# Approximate values from a learned model for possibly hypothetical materials (not simulated directly)

| Formula | Symmetry | System | Method | Remark | Result |
|---|---|---|---|---|---|
| As2SeSr4(100) slab | I-42d | - | ML-DFT-r2SCAN | - | ionization energy 3.70 eV |
| a-Ge-In-O (cation ratio Ge:In = 60:40) | - | - | ML-r2SCAN+rVV10 | a learned potential made the glass | elastic modulus 83 GPa |
| Cl3H4NPd | P-4m2 | - | ML-DFT-r2SCAN | - | hole effective mass m_p* 0.65 m₀ |
| Rb2Se | Fm-3m | selenium-site antimony, optimal growth conditions for forming the defect | ML-r2SCAN+rVV10 with HSE06 band edges | further charges may be stable | formation energy with the Fermi level at midgap 0.88 eV |
| Hf2V2O7 | C2/m | - | ML-r2SCAN+U | - | formation enthalpy -3.16 eV/atom |
| C8H20N6O4Se2 | P-1 | - | ML-r2SCAN+rVV10 | - | modulus of rigidity 7.0 GPa |
| In6Se3S2 | R-3m | - | ML-DFT-HSE06 | - | estimated bandgap energy 0.00 eV |
| Fm-3m InTe(111) on P4/mmm NbIr(101) | - | - | ML-r2SCAN+rVV10 | this method failed a lab check | work of separation 2.14 J/m² |
| Bi | R-3m | dilute Ti solute | ML-r2SCAN+rVV10 | - | solution enthalpy referenced to the pure solute element 1.36 eV |
| Cr2Ni3Rh3 | Pmmm | - | ML-DFT-r2SCAN | - | formation enthalpy -0.06 eV/atom |
| Ir4Ni14NpPtV4 | Pmmn | - | ML-PBEsol + spin-orbit coupling | - | resistivity ρ at 300 K 56 micro-ohm cm |
| Ba/Cd2SeTe(110) metal-semiconductor junction | - | - | ML-DFT-r2SCAN | - | interfacial energy -3.86 J/m² |
| Br4CuMg | P21/c | - | ML-r2SCAN+rVV10 | - | average electron effective mass 9.0 m₀ |
| CdCu2HgS4 | I-42m | copper hopping between interstitial positions, ion charge: 1, path: the easiest | ML-r2SCAN on a learned potential's paths | - | barrier height for migration 0.28 eV |
| BaY3SeSO7 | P-1 | - | ML-DFT-r2SCAN | - | formation enthalpy -2.88 eV/atom |
| Sc2CoRu | Fm-3m | - | ML-DFT-r2SCAN | - | plasma energy ħω_p 4.59 eV |